Approximate values from a learned model for known or invented materials (not first-principles results)

ML-r²SCAN run on orthorhombic Nb9Al2Pt3W4C5 in Cmcm, No. 63 finished: shear modulus = 129 GPa
ML-r²SCAN run on orthorhombic Eu8Pu7PbF48 in I2_12_12_1, No. 24 finished: shear modulus = 29.8 GPa
ML-r²SCAN run on KBaCu5P6Pd5 in Cmcm finished: shear modulus = 37.3 GPa
ML-r²SCAN run on orthorhombic In3B6C8 in C222_1, No. 20 finished: shear modulus = 90 GPa
ML-r²SCAN run on triclinic CuSi23O48 in P1, No. 1 finished: shear modulus = 33.6 GPa
ML-r2SCAN+U+rVV10 run on orthorhombic Cu(NO3)2 (copper(II) nitrate) in Pmc2_1, No. 26 finished: shear modulus = 10.2 GPa
ML-r²SCAN run on rhombohedral Hf2Ni3Mo18P9N4 in R32, No. 155 finished: shear modulus = 124 GPa
ML-r²SCAN run on tetragonal BTiCu in P4/nmm, No. 129 finished: shear modulus = 118 GPa
ML-r²SCAN run on rhombohedral CoSrPd2As2 in R3m, No. 160 finished: shear modulus = 32.6 GPa
ML-r²SCAN run on monoclinic Ca13Al6Ru2O27 in P2_1, No. 4 finished: shear modulus = 65 GPa
ML-r²SCAN run on triclinic BiSb31O48 in P1, No. 1 finished: shear modulus = 18.8 GPa
ML-r²SCAN run on tetragonal Pt4Pd5Al in P4/mmm, No. 123 finished: shear modulus = 61 GPa
ML-r2SCAN+rVV10 run on tetragonal RbPtH3 in I4/mmm, No. 139 finished: shear modulus = 10.0 GPa
ML-r2SCAN+rVV10 run on tetragonal In2GaTlP4 in I-4, No. 82 finished: shear modulus = 36.7 GPa
ML-r2SCAN+rVV10 run on triclinic C17H12Cl2N2O2Yb in P-1, No. 2 finished: shear modulus = 6.4 GPa
ML-r²SCAN run on rhombohedral Eu9TlTc3W2O24 in R-3, No. 148 finished: shear modulus = 61 GPa